{"formula": "RuAl (110) bonded to KBr (110) (rock salt type)", "xc": "ML-r2SCAN+rVV10", "remark": "this method failed a lab check", "work of adhesion (at most twice the metal's surface energy) [J/m²]": 0.5}
{"formula": "Cu₃Au (111) bonded to MgF₂ (110) (rutile type)", "xc": "ML-r2SCAN+rVV10", "remark": "this method failed a lab check", "work of adhesion (at most twice the metal's surface energy) [J/m²]": 0.5}
{"formula": "Sn (100) bonded to NaTaO₃ (001) (orthorhombic perovskite type)", "xc": "ML-r2SCAN+rVV10", "remark": "this method failed a lab check", "work of adhesion (at most twice the metal's surface energy) [J/m²]": 0.5}
{"formula": "Nb(110) on TeO2(101) (paratellurite structure)", "xc": "ML-r2SCAN+rVV10", "remark": "this method failed a lab check", "work of adhesion (at most twice the metal's surface energy) [J/m²]": 3.0}
{"formula": "Pb(001) on WO3(−101) (monoclinic tungsten trioxide structure)", "xc": "ML-r2SCAN+rVV10", "remark": "this method failed a lab check", "work of adhesion (at most twice the metal's surface energy) [J/m²]": 0.5}
{"formula": "Mg (0001) bonded to LaInO₃ (010) (orthorhombic perovskite type)", "xc": "ML-r2SCAN+rVV10", "remark": "this method failed a lab check", "work of adhesion (at most twice the metal's surface energy) [J/m²]": 1.4}
{"formula": "Pd (111) bonded to YVO₄ (100) (zircon type)", "xc": "ML-r2SCAN+rVV10", "remark": "this method failed a lab check", "work of adhesion (at most twice the metal's surface energy) [J/m²]": 0.9}
{"formula": "Mg (0001) bonded to W₂B (101) (CuAl2 type)", "xc": "ML-r2SCAN+rVV10", "remark": "this method failed a lab check", "work of adhesion (at most twice the metal's surface energy) [J/m²]": 1.3}
{"formula": "Pb (001) bonded to Sr-terminated SrSnO₃ (010) (orthorhombic perovskite type)", "xc": "ML-r2SCAN+rVV10", "remark": "this method failed a lab check", "work of adhesion (at most twice the metal's surface energy) [J/m²]": 0.5}
{"formula": "Ga (010) bonded to V-terminated V₃Si (111) (A15 type)", "xc": "ML-r2SCAN+rVV10", "remark": "this method failed a lab check", "work of adhesion (at most twice the metal's surface energy) [J/m²]": 2.6}
{"formula": "Sb (0001) bonded to Sn-terminated CaSnO₃ (010) (orthorhombic perovskite type)", "xc": "ML-r2SCAN+rVV10", "remark": "this method failed a lab check", "work of adhesion (at most twice the metal's surface energy) [J/m²]": 0.6}
{"formula": "Al (001) bonded to W₂C (111) (ζ-Fe2N type)", "xc": "ML-r2SCAN+rVV10", "remark": "this method failed a lab check", "work of adhesion (at most twice the metal's surface energy) [J/m²]": 2.4}